a-S₆Sb₄₉Se₁₇Te₂₈ | ML-r2SCAN with HSE06's shift (remark: a learned potential made the glass; this method failed a lab check) | predicted Tauc optical gap: 0.66 eV
a-Al₀.₄₉Ti₀.₄₁Bi₀.₁O₁.₇₀₅ | ML-r2SCAN with HSE06's shift (remark: a learned potential made the glass; this method failed a lab check) | predicted Tauc optical gap: 4.09 eV
a-Hf₀.₃₈Si₀.₂₂Ti₀.₂₂Al₀.₁₈O₁.₉₁ | ML-r2SCAN with HSE06's shift (remark: a learned potential made the glass; this method failed a lab check) | predicted Tauc optical gap: 4.41 eV
a-Ge₇₂Te₂₈ | ML-r2SCAN with HSE06's shift (remark: a learned potential made the glass; this method failed a lab check) | predicted Tauc optical gap: 0.30 eV
a-As₅₅Sb₁₃Se₂₈Sn₄ | ML-r2SCAN with HSE06's shift (remark: a learned potential made the glass; this method failed a lab check) | predicted Tauc optical gap: 0.76 eV
a-Hf₀.₃₂Mg₀.₂₆Al₀.₂₇Ti₀.₁₅O₁.₆₀₅ | ML-r2SCAN with HSE06's shift (remark: a learned potential made the glass; this method failed a lab check) | predicted Tauc optical gap: 4.48 eV
a-Si₀.₈₄B₀.₁₆OxNy (N/(N+O) = 0.68) | ML-r2SCAN with HSE06's shift (remark: a learned potential made the glass; this method failed a lab check) | predicted Tauc optical gap: 4.74 eV
a-As₂₅Ge₂₀P₁₇Te₃₈ | ML-r2SCAN with HSE06's shift (remark: a learned potential made the glass; this method failed a lab check) | predicted Tauc optical gap: 0.55 eV